{"formula": "bcc Ta(110)/rhombohedral B6P(10-11) junction", "xc": "ML-r2SCAN+rVV10", "remark": "this method failed a lab check", "work of separation [J/m²]": 4.78}
{"formula": "α2-Ti3Al(10-10)/cubic C(110) junction", "xc": "ML-r2SCAN+rVV10", "remark": "this method failed a lab check", "work of separation [J/m²]": 5.38}
{"formula": "monoclinic ZrS3(001)/cubic Si(111) junction, coincidence cell 3", "xc": "ML-r2SCAN+rVV10", "remark": "this method failed a lab check", "work of separation [J/m²]": 1.28}
{"formula": "monoclinic Ir4Si5(100)/fcc Pt(111) junction", "xc": "ML-r2SCAN+rVV10", "remark": "this method failed a lab check", "work of separation [J/m²]": 4.22}
{"formula": "Fm-3m InTe(100) on Pm-3m TmAu(100)", "xc": "ML-r2SCAN+rVV10", "remark": "this method failed a lab check", "work of separation [J/m²]": 2.35}
{"formula": "cubic CdSe(111)A/RhGaN2(010) (Pmc2_1) [wurtzite (10-10)] junction", "xc": "ML-r2SCAN+rVV10", "remark": "this method failed a lab check", "work of separation [J/m²]": 1.30}
{"formula": "Fm-3m Pt(111) on P63/mmc Zr(0001)", "xc": "ML-r2SCAN+rVV10", "remark": "this method failed a lab check", "work of separation [J/m²]": 5.90}
{"formula": "cubic AuZn(111)/tetragonal TmOI(001) junction", "xc": "ML-r2SCAN+rVV10", "remark": "this method failed a lab check", "work of separation [J/m²]": 0.38}
{"formula": "SnSe(010) (Cmcm)/orthorhombic AlInN2(010) [wurtzite (10-10)] junction, coincidence cell 2", "xc": "ML-r2SCAN+rVV10", "remark": "this method failed a lab check", "work of separation [J/m²]": 1.16}
{"formula": "rhombohedral PdCoO2(01-12)/cubic BaSnO3(110) junction", "xc": "ML-r2SCAN+rVV10", "remark": "this method failed a lab check", "work of separation [J/m²]": 1.36}
{"formula": "tetragonal Sn(110)/hexagonal BN(0001) junction, coincidence cell 2", "xc": "ML-r2SCAN+rVV10", "remark": "this method failed a lab check", "work of separation [J/m²]": 0.31}
{"formula": "cubic FeCo(110)/hexagonal Ti5Si3(10-10) junction", "xc": "ML-r2SCAN+rVV10", "remark": "this method failed a lab check", "work of separation [J/m²]": 4.57}